ML-r²SCAN+rVV10 with HSE06 band edges gives ML tin disulfide contacted by zirconium carbide (100) (remark: this method failed a lab check) an n-type SBH of 0.14 eV. ML-r²SCAN+rVV10 with HSE06 band edges predicts that ML germanium selenide contacted by molybdenum(110) (remark: this method failed a lab check) has an n-type SBH of 0.96 eV. ML-r²SCAN+rVV10 with HSE06 band edges gives ML platinum disulfide contacted by dicalcium nitride (remark: this method failed a lab check) an n-type SBH of 0.90 eV. ML-r²SCAN+rVV10 with HSE06 band edges gives ML molybdenum disulfide contacted by tungsten(111) (remark: this method failed a lab check) an n-type SBH of 0.72 eV.